ML estimates for known or invented materials (not calculations)

| Crystal | Symmetry | Method | Static permittivity |
|---|---|---|---|
| CrVF4 | C2/m | ML-r²SCAN+U and HSE06 | 5.04 |